Compound	Theory	Remark	Electron barrier from the first layer into the second [eV]
junction between HgCdS (50% Hg) and Zn0.5Cd0.5S0.9375Se0.0625 on a (001) InP substrate	ML-HSE06+SOC	this method failed a lab check	0.95
In0.875Ga0.125As/In0.75Al0.25As0.25P0.75 on InP(001)	ML-HSE06+SOC	this method failed a lab check	0.67
junction between GaAs and InGaAs (43.75% In) on a (110) AlAs substrate	ML-HSE06+SOC	this method failed a lab check	-0.26
junction between InAlAs (25% In) and InAlAs (18.75% In) on a (001) GaAs substrate	ML-HSE06+SOC	this method failed a lab check	-0.03
junction between InGaAs (50% In) and AlAsSb (75% Sb) on a (001) In0.625Al0.375As substrate	ML-HSE06+SOC	this method failed a lab check	0.96
Zn0.8125Mg0.1875Se/Hg0.25Mg0.75S on Zn0.5625Cd0.4375S(001)	ML-HSE06+SOC	this method failed a lab check	-0.45
junction between InAsP (31.25% P) and AlGaAs (68.75% Al) on a (001) GaSb substrate	ML-HSE06+SOC	this method failed a lab check	0.66
Si/Si0.3125Ge0.65625Sn0.03125 on Si0.75Ge0.25(110)	ML-HSE06+SOC	this method failed a lab check	0.20